Neural-network predictions for known or invented materials (not calculations)

## junction between In0.375Ga0.625As0.0625Sb0.9375 and GaSb, (001) orientation, at the in-plane lattice constant of GaSb
ML-HSE06+SOC results
remark: this method failed a lab check
VBM of In0.375Ga0.625As0.0625Sb0.9375 relative to GaSb: 0.09 eV

## amorphous Si0.65Sc0.35O1.82
ML-r2SCAN results
remark: a learned potential made the glass
per-atom formation energy: -3.14 eV atom⁻¹

## C20F15Cl3O in P-1
ML-r2SCAN+rVV10 results
electron band mass: 5.3 m0

## amorphous Al62Si38 oxynitride with 34% N
an ML model of a learned potential results
density: 2.86 g/cc

## Mg2CdF6 in P42/mnm, (100) surface
ML-RPBE results
ΔE_C (RPBE): 4.80 eV

## AgInS2 in Pna21, (100) surface, from the bulk band edges
ML-HSE06 results
E_vac − E_VBM: 6.56 eV

## amorphous Mg0.48Si0.27Al0.25O1.4
an ML model of a learned potential results
density: 2.75 g/cc

## Zr2W4Al3C3 in C2/c
ML-PBEsol results
bulk modulus K: 214 GPa